Estimated by a model fitted to DFT

Formula & Symmetry & System & Functional & Remark & Result \\
\hline
alpha-quartz SiO2 & - & As on Si's site next to Hf on Si's site & ML-HSE06 & shallow levels aren't counted & energy of the +1/-1 transition above the valence band top 4.12 eV \\
m-HfO2 & - & Al-on-Hf substitution paired with the N interstitial at nearest-neighbour distance & estimated HSE06 & shallow levels aren't counted & transition level below conduction band (+2/+1) 3.97 eV \\
h-BN & P63/mmc & C on B's site next to Zr on B's site & ML-predicted HSE06 & - & complex binding energy, C_B(0) + Zr_B(0) → C_B–Zr_B(0) 1.22 eV \\
3C-SiC & F-43m & B atom occupying a Si site next to a Se atom occupying a Si site & ML-predicted HSE06 & - & binding energy for B_Si(-1) + Se_Si(+1) → B_Si–Se_Si(0) 0.66 eV \\
α-Al2O3 & - & S atom occupying an O site beside In in place of one Al atom & surrogate HSE06 & - & complex binding energy, In_Al(0) + S_O(0) → In_Al–S_O(0) 0.26 eV \\
GeO2 & P42/mnm & interstitial Ca diffusion, rutile, charge +2 & ML-estimated r2SCAN & - & migration energy 0.41 eV \\
zinc-blende InP & F-43m & nearest-neighbor pair of P replacing an In atom and a Cl atom occupying a P site & ML-estimated HSE06 & - & binding energy (positive if they attract) (Cl_P(+2) + P_In(0) → Cl_P–P_In(+2)) 1.42 eV \\
TiO2 & - & Br substituting O and migrating via a O vacancy in charge state +3, rutile & surrogate HSE06 & - & long-range migration barrier 1.76 eV \\
wurtzite AlN & P63mc & P_N-Si_Al complex & ML-estimated HSE06 & - & binding energy, neutral complex from neutral partners 0.43 eV \\
bixbyite In2O3 & - & single Ga atom replacing In next to substitutional Mn on the In site & ML-predicted HSE06 & - & defect-pair binding energy for Ga_In(0) + Mn_In(+2) → Ga_In–Mn_In(+2) 0.1 eV \\
tungstenite (WS2) & P63/mmc & Mo_W-Sn_W pair & ML-HSE06 & shallow levels aren't counted & transition level above valence band (-1/-2) 0.6 eV \\
diamond cubic Si & - & aluminum atom occupying a silicon site paired with oxygen substituting for silicon & estimated HSE06 & shallow levels aren't counted & transition level above valence band (0/-1) 0.93 eV \\
wurtzite GaN & - & Ga on the N sublattice directly beside an interstitial Cl atom & ML-HSE06 & shallow levels aren't counted & position of the +2/+1 level above the VBM 1.29 eV \\
tetragonal rutile SnO2 & - & one Na atom in an interstitial position immediately neighbouring one Sc atom in place of a host Sn atom & ML-predicted HSE06 & - & binding energy when E_F lies at the conduction band's bottom 0.68 eV \\
Ge & Fd-3m & Ga migration by the vacancy mechanism, diamond-cubic, on Ge's site, paired with a vacancy of Ge, charge 0 & estimated HSE06 & - & migration enthalpy 1.12 eV \\
C & Fd-3m & B on C's site next to interstitial N & ML-predicted HSE06 & - & neutral binding energy 3.34 eV \\
beta-Ga2O3 & - & one Be atom in an interstitial position immediately neighbouring a single Mn atom replacing Ga & ML-predicted HSE06 & - & binding energy (positive if they attract) (Mn_Ga(+1) + Be_i(+2) → Mn_Ga–Be_i(+3)) -0.71 eV \\
wurtzite BeO & P63mc & complex of B occupying one Be site and B on the Be sublattice at nearest-neighbour separation & surrogate HSE06 & shallow levels aren't counted & ε(-2/-3) − E_V 8.42 eV \\
Sc2O3 & Ia-3 & Te in interstitial configuration carrying total charge +2, bixbyite & estimated r2SCAN & - & long-range migration barrier 1.63 eV \\
baddeleyite (ZrO2) & - & Cu_Zr substitution beside Ba in place of one Zr atom & ML-estimated HSE06 & - & binding energy (positive if they attract) (Ba_Zr(-2) + Cu_Zr(-2) → Ba_Zr–Cu_Zr(-4)) 0.11 eV \\
YOF & - & Ta in interstitial configuration [+2], rhombohedral & estimated r2SCAN & - & migration barrier 2.08 eV \\
C-type Y2O3 & - & Te substituting for O paired with one As atom in place of a host O atom at nearest-neighbour distance & ML-HSE06 & shallow levels aren't counted & thermodynamic +2/+1 level above the valence band 2.06 eV \\